Rough figures, taken from calculations and perturbed at random.

Using approximate r2SCAN meta-GGA, we find that the transition level ε(+/0) measured from the VBM for Ga on Hf's site next to Sc on Hf's site in HfZrO4 (Pc, an ordered alloy) (remark: the host may rearrange around Ga_Hf–Sc_Hf(+1); a lower state of Ga_Hf–Sc_Hf(+1) may be missing; the host may rearrange around Ga_Hf–Sc_Hf(0)) is about 0.52 eV.
For the GaAs/AlxGa1−xAs (x = 0.4375) heterojunction grown on In0.125Al0.875As(001), we find the approximate HSE06 with spin–orbit coupling valence-band edge of GaAs above that of Al0.4375Ga0.5625As to be 0.4 eV.
For Te in Al at 450 K, the segregation energy at the most favorable site expected from approximate r2SCAN meta-GGA is -1.0 eV.
As for F incorporated on the O sublattice adjacent to a Be vacancy defect (F_O–Vac_Be) in wurtzite beryllium oxide, the transition level ε(0/-) measured from the VBM with approximate r2SCAN meta-GGA comes out at about 1.1 eV.
If approximate HSE06 with spin–orbit coupling is used for the Al0.0625Ga0.9375As0.1875Sb0.8125/InAs heterojunction grown on GaSb(001), the resulting conduction-band edge of InAs above that of Al0.0625Ga0.9375As0.1875Sb0.8125 is -0.89 eV.
With exchange and correlation described by approximate HSE06 hybrid DFT, the migration barrier in the (0 0 1) plane for migration of the Ti_Y–Vac_Y pair in rhombohedral yttrium oxyfluoride (charge state -2) (remark: In r2SCAN the search met a form with two or more host atoms on other elements' sites, 2.3 eV under the path's top; The lowest form's or the saddle's largest moves, in the smaller cell and then in HSE06, add up to over 0.8 Å, so HSE06's value is less sure) is 3.20 eV.
System: the GaAs/AlxGa1−xAs (x = 0.1875) heterojunction grown on Al0.1875Ga0.8125As(110); functional: approximate HSE06 with spin–orbit coupling; valence-band edge of GaAs above that of Al0.1875Ga0.8125As: about 0.01 eV.
At the approximate r2SCAN meta-GGA level, the ΔE vs. main interface site (Ge site, atomic layer 1 of Ge) for In in place of Ge or Si at the interface of Ge on Si0.25Ge0.75(001) (1.59×10¹⁴ per cm²) (remark: the alloy is an ordered stand-in) is about 0.0 eV.
Question: For Fm-3m KCl(100) on P43212 ZnP2(001), what is the conduction-band edge of KCl above that of ZnP2 in approximate r2SCAN+rVV10 with HSE06 band edges? Answer: 1.31 eV.
Next is Ge on La's site next to a vacancy of O in hexagonal La2O3 (P-3m1), where approximate HSE06 hybrid DFT puts the metastable transition level ε(2-/3-) measured down from the CBM at 1.25 eV.
